Learned estimates of DFT results for known or invented materials (not simulated directly):

ML-r2SCAN+rVV10 run on tetragonal BaCd2HgSe4 (I-42m) finished: widest phonon gap = 9 cm-1
ML-r2SCAN+rVV10 run on Rb4Tl2Bi3Se3Br13 (Pnma) finished: widest phonon gap = 17 cm-1